* CuAuGeTe₄ [I4̄]: ML-r2SCAN+rVV10 estimated hydrostatic deformation potential of the gap (dE_g/dlnV) 1.7 eV
* GeC₂N₃ [Cmcm]: ML-r2SCAN+rVV10 estimated hydrostatic deformation potential of the gap (dE_g/dlnV) 2.9 eV
* Bi₄Ta₂O₁₁ [P1̄]: ML-DFT (r2SCAN) estimated hydrostatic deformation potential of the gap (dE_g/dlnV) 1.2 eV
* K2MgMn4F14 [Pca21]: ML-r2SCAN+U estimated hydrostatic deformation potential of the gap (dE_g/dlnV) 2.2 eV
* AgMnGaTe₃ [Pm]: ML-r2SCAN+rVV10 estimated hydrostatic deformation potential of the gap (dE_g/dlnV) -1.6 eV
* Sr₃AlP₃ [C2/m]: ML-r2SCAN+rVV10 estimated hydrostatic deformation potential of the gap (dE_g/dlnV) 1.5 eV
* AgPO₃ (silver metaphosphate) [R3c]: ML-DFT (r2SCAN) estimated hydrostatic deformation potential of the gap (dE_g/dlnV) 0.2 eV
* Ba₂YNbO₆ (BYNO) [I4/m]: ML-DFT (r2SCAN) estimated hydrostatic deformation potential of the gap (dE_g/dlnV) -3.1 eV
* anti-PbCl2-type rubidium sulfide: ML-r2SCAN+rVV10 estimated hydrostatic deformation potential of the gap (dE_g/dlnV) -3.7 eV
* KNbTe₃Ir₆S₁₁ [Pnma]: ML-r2SCAN+rVV10 estimated hydrostatic deformation potential of the gap (dE_g/dlnV) 0.4 eV
* Tl₆TeO₆ [R3̄]: ML-DFT (r2SCAN) estimated hydrostatic deformation potential of the gap (dE_g/dlnV) 1.0 eV
* Mg₂TeS [R3m]: ML-r2SCAN+rVV10 estimated hydrostatic deformation potential of the gap (dE_g/dlnV) -1.6 eV
* C₁₄H₁₆CdN₂O₆Cr [C2/c]: ML-r2SCAN+rVV10 estimated hydrostatic deformation potential of the gap (dE_g/dlnV) 0.8 eV
* Ba₉NbAl₆CrO₂₂ [Cmmm]: ML-r2SCAN+U estimated hydrostatic deformation potential of the gap (dE_g/dlnV) 0.7 eV
* C₉H₁₄As₄O [P1̄]: ML-r2SCAN+rVV10 estimated hydrostatic deformation potential of the gap (dE_g/dlnV) 1.2 eV
* RbLuMo₂O₈ [Pbcn]: ML-DFT (r2SCAN) estimated hydrostatic deformation potential of the gap (dE_g/dlnV) 0.3 eV
* Ca3O(SO4)2 [Cmcm]: ML-DFT (r2SCAN) estimated hydrostatic deformation potential of the gap (dE_g/dlnV) -2.2 eV
* CeAl2N3 [Cmc21]: ML-r2SCAN+rVV10 estimated hydrostatic deformation potential of the gap (dE_g/dlnV) 2.4 eV
* Ba₂InBiTe₅ [Cmc2₁]: ML-r2SCAN+rVV10 estimated hydrostatic deformation potential of the gap (dE_g/dlnV) 0.0 eV
* Cs₄Mn₂Pt₂O₃F₁₃ [P6₃mc]: ML-r2SCAN+U estimated hydrostatic deformation potential of the gap (dE_g/dlnV) 0.0 eV
* Ba₂MgZrTe₅ [Cmc2₁]: ML-r2SCAN+rVV10 estimated hydrostatic deformation potential of the gap (dE_g/dlnV) 2.4 eV
* Sr₄Ta₂O₉ [P3̄c1]: ML-DFT (r2SCAN) estimated hydrostatic deformation potential of the gap (dE_g/dlnV) -3.6 eV
* Nd(BH3)Cl3 [P-3]: ML-r2SCAN+rVV10 (remark: 4f levels left out) estimated hydrostatic deformation potential of the gap (dE_g/dlnV) 1.0 eV
* Zn₄GeAs₄S₁₁ [C2/c]: ML-DFT (r2SCAN) estimated hydrostatic deformation potential of the gap (dE_g/dlnV) 1.7 eV
* BaGeTe₂ [P2₁/c]: ML-r2SCAN+rVV10 estimated hydrostatic deformation potential of the gap (dE_g/dlnV) 2.0 eV
* ScSb₂S₄Br [C2/m]: ML-r2SCAN+rVV10 estimated hydrostatic deformation potential of the gap (dE_g/dlnV) 1.8 eV
* ZnTiV(PO4)3 [Cc]: ML-r2SCAN+U estimated hydrostatic deformation potential of the gap (dE_g/dlnV) 1.4 eV
* Sr₂Sc₂Tl₄Te₂O₁₇ [P1̄]: ML-DFT (r2SCAN) estimated hydrostatic deformation potential of the gap (dE_g/dlnV) -4.9 eV
* ZnAl₂Se₂S₂ [P1̄]: ML-r2SCAN+rVV10 estimated hydrostatic deformation potential of the gap (dE_g/dlnV) -3.1 eV
* BaRuSF₄ [Pbcm]: ML-DFT (r2SCAN) estimated hydrostatic deformation potential of the gap (dE_g/dlnV) -0.2 eV
* Tl₆TeC₆ [Aea2]: ML-DFT (r2SCAN) estimated hydrostatic deformation potential of the gap (dE_g/dlnV) 2.4 eV